{"formula": "Fe8SbP3O20", "sg": "C2/c", "xc": "ML-r2SCAN+U", "heat capacity per unit mass at constant volume and 298 K [kJ/(kg K)]": 0.580}
{"formula": "K2SeO3", "sg": "P-3", "xc": "ML-DFT (r2SCAN)", "heat capacity per unit mass at constant volume and 298 K [kJ/(kg K)]": 0.612}
{"formula": "Ag2MnSnSe4", "sg": "P1", "xc": "ML-r2SCAN+rVV10", "heat capacity per unit mass at constant volume and 298 K [kJ/(kg K)]": 0.272}
{"formula": "Ag2InGaS4", "sg": "I-42m", "xc": "ML-r2SCAN+rVV10", "heat capacity per unit mass at constant volume and 298 K [kJ/(kg K)]": 0.346}
{"formula": "Ba3Mg3TiIr3RuPt", "sg": "C2/m", "xc": "ML-DFT (r2SCAN)", "heat capacity per unit mass at constant volume and 298 K [kJ/(kg K)]": 0.201}
{"formula": "GaBi(BO3)2", "sg": "R-3", "xc": "ML-DFT (r2SCAN)", "heat capacity per unit mass at constant volume and 298 K [kJ/(kg K)]": 0.405}
{"formula": "LaScO3", "sg": "Fmm2", "xc": "ML-DFT (r2SCAN)", "heat capacity per unit mass at constant volume and 298 K [kJ/(kg K)]": 0.438}
{"formula": "AgCd2GaO2S2", "sg": "Cm", "xc": "ML-r2SCAN+rVV10", "heat capacity per unit mass at constant volume and 298 K [kJ/(kg K)]": 0.349}
{"formula": "Sr2HfSnO6", "sg": "Fm-3m", "xc": "ML-DFT (r2SCAN)", "heat capacity per unit mass at constant volume and 298 K [kJ/(kg K)]": 0.355}
{"formula": "ThPaZr2Sb2", "sg": "I4mm", "xc": "ML-DFT (r2SCAN)", "heat capacity per unit mass at constant volume and 298 K [kJ/(kg K)]": 0.167}
{"formula": "SbOF3", "sg": "Pc", "xc": "ML-r2SCAN+rVV10", "heat capacity per unit mass at constant volume and 298 K [kJ/(kg K)]": 0.507}
{"formula": "GaOF", "sg": "Pmmn", "xc": "ML-r2SCAN+rVV10", "heat capacity per unit mass at constant volume and 298 K [kJ/(kg K)]": 0.551}
{"formula": "SrCoOS", "sg": "P6_3mc", "xc": "ML-DFT (r2SCAN)", "heat capacity per unit mass at constant volume and 298 K [kJ/(kg K)]": 0.451}
{"formula": "TlI2", "sg": "I4_1/a", "xc": "ML-r2SCAN+rVV10", "heat capacity per unit mass at constant volume and 298 K [kJ/(kg K)]": 0.161}
{"formula": "LaYAs2P8Au2", "sg": "P422", "xc": "ML-DFT (r2SCAN)", "heat capacity per unit mass at constant volume and 298 K [kJ/(kg K)]": 0.302}
{"formula": "La(HTiO2)3", "sg": "R3m", "xc": "ML-r2SCAN+U", "heat capacity per unit mass at constant volume and 298 K [kJ/(kg K)]": 0.548}
{"formula": "Ra4Al6S13", "sg": "I-43m", "xc": "ML-DFT (r2SCAN)", "heat capacity per unit mass at constant volume and 298 K [kJ/(kg K)]": 0.350}
{"formula": "Al3Si4", "sg": "Pnma", "xc": "ML-DFT (r2SCAN)", "heat capacity per unit mass at constant volume and 298 K [kJ/(kg K)]": 0.776}
{"formula": "PuMoO5", "sg": "Pcca", "xc": "ML-r2SCAN+U", "heat capacity per unit mass at constant volume and 298 K [kJ/(kg K)]": 0.323}
{"formula": "LuPd2O4", "sg": "I41/a", "xc": "ML-DFT (r2SCAN)", "heat capacity per unit mass at constant volume and 298 K [kJ/(kg K)]": 0.300}
{"formula": "YAgS", "sg": "Pnma", "xc": "ML-DFT (r2SCAN)", "heat capacity per unit mass at constant volume and 298 K [kJ/(kg K)]": 0.308}
{"formula": "Sr3Pt4Se4", "sg": "R-3m", "xc": "ML-DFT (r2SCAN)", "heat capacity per unit mass at constant volume and 298 K [kJ/(kg K)]": 0.196}
{"formula": "MnHgF6", "sg": "R-3", "xc": "ML-r2SCAN+U", "heat capacity per unit mass at constant volume and 298 K [kJ/(kg K)]": 0.444}
{"formula": "Ca2CuTcO5", "sg": "Pnma", "xc": "ML-r2SCAN+U", "heat capacity per unit mass at constant volume and 298 K [kJ/(kg K)]": 0.561}
{"formula": "CuBiP2Se6", "sg": "R-3", "xc": "ML-r2SCAN+rVV10", "heat capacity per unit mass at constant volume and 298 K [kJ/(kg K)]": 0.284}
{"formula": "LaY2Cr3Se6O3", "sg": "C2/m", "xc": "ML-DFT (r2SCAN)", "heat capacity per unit mass at constant volume and 298 K [kJ/(kg K)]": 0.340}
{"formula": "AgCd2AlS4", "sg": "I-4", "xc": "ML-DFT (r2SCAN)", "heat capacity per unit mass at constant volume and 298 K [kJ/(kg K)]": 0.369}
{"formula": "KGdSe2", "sg": "R-3m", "xc": "ML-r2SCAN+rVV10", "heat capacity per unit mass at constant volume and 298 K [kJ/(kg K)]": 0.272}
{"formula": "Na4TiO4", "sg": "P-1", "xc": "ML-DFT (r2SCAN)", "heat capacity per unit mass at constant volume and 298 K [kJ/(kg K)]": 0.899}
{"formula": "Cs2Zr(BO3)2", "sg": "R-3m", "xc": "ML-DFT (r2SCAN)", "heat capacity per unit mass at constant volume and 298 K [kJ/(kg K)]": 0.403}
{"formula": "BaMo3S3N8", "sg": "P2/m", "xc": "ML-DFT (r2SCAN)", "heat capacity per unit mass at constant volume and 298 K [kJ/(kg K)]": 0.417}
{"formula": "Ba2MoF8", "sg": "C2/m", "xc": "ML-r2SCAN+U", "heat capacity per unit mass at constant volume and 298 K [kJ/(kg K)]": 0.460}